Estimates, from a fitted model

# ML-estimated thermal conductivity [W/m·K]; ML-estimated Debye temperature [K]
Cd0.9Cr2Hg0.1Se4 (Fd-3m, cubic): 2.58 230
CdFBaBi0.9Cr0.1Se3: 0.56 190
GaSiTe3: 1.06 180
CoIn1.982Fe0.018O4: 7.2 420
Ag1 Pd2 Si1: 36.1 260
Li0.98Ce0.02Si: 3.12 540
LiY0.59Lu0.41F4: 4.25 390
chalcopyrite BeSiP2: 61 660
K3Bi2I6Cl3: 0.276 130
Co0.51AgPb1.49S4 (Fd-3m, cubic): 0.55 190
Ag1 Ni1 S1: 3.54 250
Nb1 Ni1 Sn1: 6.7 320
Cl2 O1 Sr2: 2.17 260
Mg2Si0.73Ge0.27: 4.01 540
CsSn2P3O12: 4.11 430
Bi2 S4 Zn1: 0.90 200